Task: estimate the ML-r²SCAN+rVV10 with HSE06 band edges result for I4/mmm Ba4As2O(001) on Fm-3m LiCl(100).
Answer: valence offset (film less substrate) 3.9 eV

Q: What does ML-r²SCAN+rVV10 with HSE06 band edges give for the hexagonal InGaO3 (0001)/hexagonal WSe2 (0001) heterojunction, lattice match 2?
A: The valence offset (film less substrate) is -3.1 eV.

Task: estimate the ML-r²SCAN+rVV10 with HSE06 band edges result for the cubic CdS (110)/hexagonal MoS2 (0001) heterojunction.
Answer: valence offset (film less substrate) -0.8 eV

Task: estimate the ML-r²SCAN+rVV10 with HSE06 band edges result for the rhombohedral NaBiO3 (0001)/cubic GaAs (111)A heterojunction, lattice match 2.
Answer: valence offset (film less substrate) -3.2 eV

Task: estimate the ML-r²SCAN+rVV10 with HSE06 band edges result for P21/m TiS3(10-1) on P63mc CdSe(10-10).
Answer: valence offset (film less substrate) 0.4 eV

Q: What does ML-r²SCAN+rVV10 with HSE06 band edges give for the cubic LaN (100)/cubic HfO2 (110) heterojunction?
A: The valence offset (film less substrate) is 2.0 eV.

Q: What does ML-r²SCAN+rVV10 with HSE06 band edges give for the cubic CdTe (110)/orthorhombic Ag2GeO3 (001) heterojunction?
A: The valence offset (film less substrate) is 0.6 eV.

Q: What does ML-r²SCAN+rVV10 with HSE06 band edges give for P2/c NiWO4(120) on P63/mmc CuAlO2(11-20)?
A: The valence offset (film less substrate) is -1.7 eV.

Q: What does ML-r²SCAN+rVV10 with HSE06 band edges give for the orthorhombic LaAsTe (101)/tetragonal Ca4P2O (001) heterojunction?
A: The valence offset (film less substrate) is 0.6 eV.

Task: estimate the ML-r²SCAN+rVV10 with HSE06 band edges result for Fm-3m Na2O(111) on Fm-3m Xe(111).
Answer: valence offset (film less substrate) 4.1 eV

Q: What does ML-r²SCAN+rVV10 with HSE06 band edges give for F-43m InAs(110) on F-43m BeS(110)?
A: The valence offset (film less substrate) is 1.7 eV.

Task: estimate the ML-r²SCAN+rVV10 with HSE06 band edges result for the orthorhombic K2SO4 (001)/rhombohedral Sr3V2O8 (01-12) heterojunction.
Answer: valence offset (film less substrate) -0.4 eV

Q: What does ML-r²SCAN+rVV10 with HSE06 band edges give for the cubic ZnGa2O4 (110)/cubic CdTe (110) heterojunction?
A: The valence offset (film less substrate) is -2.6 eV.

Task: estimate the ML-r²SCAN+rVV10 with HSE06 band edges result for the orthorhombic Ag2SiO3 (001)/tetragonal HfO2 (101) heterojunction.
Answer: valence offset (film less substrate) 1.1 eV

Q: What does ML-r²SCAN+rVV10 with HSE06 band edges give for Fm-3m SrO(100) on Fm-3m CsF(100), fit 2?
A: The valence offset (film less substrate) is 3.0 eV.

Task: estimate the ML-r²SCAN+rVV10 with HSE06 band edges result for the tetragonal Ba2TiSi2O8 (110)/trigonal Nd2O2Se (01-11) heterojunction (remark: 4f levels left out).
Answer: valence offset (film less substrate) -2.8 eV